These calculated values have been blurred a little, so none is exact.

Applied to the Mg–vacancy pair moving on the Ti sublattice in Ti (P6_3/mmc, No. 194, hcp), approximate r2SCAN gives the formation energy ΔEf per vacancy as about 2.21 eV.
Density functional theory with approximate r2SCAN puts the formation energy ΔEf per vacancy for Zn migration by the vacancy mechanism in Nb (Im-3m, bcc, on Nb's site, paired with a vacancy of Nb) at 2.9 eV.
In approximate r2SCAN, the formation energy ΔEf per vacancy associated with the Re–vacancy pair moving on the Ir sublattice in Ir (Fm-3m, No. 225, fcc) is about 2.2 eV.
For a system consisting of vanadium migration by the vacancy mechanism in Al (Fm-3m, fcc, on Al's site, paired with a vacancy of Al), the approximate r2SCAN formation energy ΔEf per vacancy is about 0.98 eV.
According to approximate r2SCAN, the formation energy ΔEf per vacancy for the Mn–vacancy pair moving on the Ta sublattice in Ta (Im-3m, No. 229, bcc) equals 3.02 eV.
Within approximate r2SCAN, the formation energy ΔEf per vacancy for the Zn–vacancy pair moving on the Nb sublattice in Nb (Im-3m, No. 229, bcc) comes to about 3.0 eV.
Approximate r2SCAN formation energy ΔEf per vacancy for the Mn–vacancy pair moving on the Pt sublattice in Pt (Fm-3m, No. 225, fcc) (remark: In r2SCAN the guest polarises the host, so that the supercell has 16 Bohr magnetons at the lowest form, and 8 at the saddle): 0.42 eV.
Q: What is the approximate r2SCAN formation energy ΔEf per vacancy for the Si–vacancy pair moving on the Ir sublattice in Ir (Fm-3m, No. 225, fcc)? A: 1.3 eV.
At the approximate r2SCAN level, the formation energy ΔEf per vacancy for the Zr–vacancy pair moving on the Ta sublattice in Ta (Im-3m, No. 229, bcc) is 3.2 eV.
With approximate r2SCAN, the formation energy ΔEf per vacancy for Ta migration by the vacancy mechanism in Ti (P63/mmc, hcp, on Ti's site, paired with a vacancy of Ti) is 2.0 eV.
Q: What is the approximate r2SCAN formation energy ΔEf per vacancy for Re migration by the vacancy mechanism in Mo (Im-3m, bcc, on Mo's site, paired with a vacancy of Mo)? A: about 3.2 eV.
